# Machine-learning estimates for possibly hypothetical materials

Compound; Theory; Interfacial energy [J/m^2]
CaGe2/AlP(001) contact; ML-r2SCAN; 0.1
Ta2B/CdTe(001) contact; ML-r2SCAN; 1.4
Zr2Pd/Si(111) contact; ML-r2SCAN; -0.5
NiGe on AlN(000-1); ML-r2SCAN; 2.2
YC2/N-terminated diamond(001) contact; ML-r2SCAN; 2.2
YAu/AlGaN2(10-10) contact; ML-r2SCAN; -0.3
Hf5Sn3/diamond(110) contact; ML-r2SCAN; 3.1
ZrGa/AlSb(001) contact; ML-r2SCAN; 0.5
CrSi/Ge(110) contact; ML-r2SCAN; 1.6
ScIn3/c-BN(110) contact; ML-r2SCAN; 3.0
MgIn/ZnO(000-1) contact; ML-r2SCAN; -3.5
TaIr/ZnO(0001) contact; ML-r2SCAN; -0.2